These calculated values have been blurred a little, so none is exact.

We report the approximate HSE06 solute energy within Al$_{0.25}$Ga$_{0.75}$N referenced to that within GaN for Sb substituting for N at the Al$_{0.25}$Ga$_{0.75}$N/GaN(0001) heterointerface (2.85×10¹⁴/cm²) as 0.4 eV.
The approximate r2SCAN with HSE06 band edges prediction for the n-SBH of the RuB$_{2}$/3C-SiC (100) interface (remark: this method failed its lab check) is about 0.2 eV.
For the relative energy of the most stable configuration found at 3.73 Å separation (q = -1, closest pair set to zero) for a substitutional O impurity at the N site neighboring a substitutional Li impurity at the Ga site in hexagonal gallium mononitride, the approximate r2SCAN value is 1.1 eV.
Approximate HSE06 predicts the metastable (-1/0) defect level below the bottom of the conduction band for the Ge vacancy neighboring a substitutional F impurity at the O site in rutile germanium oxide (remark: the host may rearrange around F_O–v_Ge(0); F_O–v_Ge can rearrange into a lower defect) to be about 2.43 eV.
For the pairing energy for Na$_{Sr}$′ + V$_{O}^{••}$ ⇌ (Na$_{Sr}$-V$_{O}$)$^{•}$ (energy cost of separating the pair) of the O vacancy neighboring a substitutional Na impurity at the Sr site in tetragonal strontium titanium oxide (remark: sensitive to the host's soft mode; the perfect host can distort, which the reference lacks), approximate HSE06 yields about 0.14 eV.
The table lists the approximate r2SCAN with hybrid band edges CBO (insulator − the semiconductor) for amorphous Al0.7Ta0.3O1.31N0.33 on GaN (remark: a learned potential made the glass; this method failed a lab check: barrier for electrons) as 1.99 eV.
For Al0.75Ga0.25N/Al0.0625Ga0.9375N on AlN(0001) (remark: this method failed a lab check: barrier for holes), the VBO (first layer − the second layer) expected from approximate HSE06 + spin-orbit coupling is -0.6 eV.
The approximate r2SCAN activation barrier for 3D migration (upper bound) for migration of the Ta interstitial in ordered ferroelectric hafnium zirconate (5+ charge state) (remark: The r2SCAN search in the smaller supercell gave a path whose top lies 0.3 eV above this path's highest saddle in that same cell; r2SCAN's barrier changed by -0.65 eV from the smaller supercell to the larger, so it may not be converged in the cell's size) is about 3.1 eV.
The approximate HSE06 value of the bulk-to-interface segregation energy ΔE$_{seg}$ (In$_{0.5}$Al$_{0.5}$As bulk reference) for O substituting for As at the In$_{0.5}$Al$_{0.5}$As/In$_{0.5}$Ga$_{0.5}$As(001) heterointerface (1.44×10¹⁴/cm²) is -0.04 eV.
When substitutional Al on Ge or Si sites at the Si$_{0.5}$Ge$_{0.5}$/Ge(001) interface (1.55×10¹⁴/cm²) (remark: the alloy is an ordered stand-in) is treated with approximate r2SCAN, the E$_{seg}$ (from bulk Ge) is 0.00 eV.
Our approximate r2SCAN estimate of the ΔE$_{m}$ for 3D migration for Ti migration by the vacancy mechanism in BN (F-43m, zinc-blende, on B's site, paired with a vacancy of B, charge -2) is about 5.10 eV.
In the case of a MgTe (10$\bar{1}$0)/GeSe (100) stack, the VBO (film − the substrate) from approximate r2SCAN+rVV10 with HSE06 band edges is -0.8 eV.
The approximate r2SCAN value of the partitioning energy (bulk Ge minus bulk Si$_{0.25}$Ge$_{0.75}$) for Se in place of Ge or Si at the interface of Ge on Si0.25Ge0.75(001) (1.59×10¹⁴ per cm²) (remark: the alloy is an ordered stand-in) is 0.05 eV.
Checked the approximate HSE06 metastable (-2/-1) defect level above the top of the valence band for Ga on Hf's site next to La on Hf's site in HfZrO4 (Pc, an ordered alloy) and got 1.2 eV.
Question: For P for Si in plane 5 (site 1, with 4 Si as neighbours) at a contact of amorphous Co0.50Si0.50 on Si, sample 1, what is the electron injection barrier shift in approximate r2SCAN (Ansatz, unrelaxed, k points: 4)? Answer: -0.89 eV.
The entry for migration of the Na interstitial in α-quartz germanium oxide (1+ charge state) (remark: 1 of the search's elastic bands or relaxations gave no result, which could hide a lower path) records the approximate r2SCAN activation barrier for 3D migration (upper bound) as about 1.5 eV.
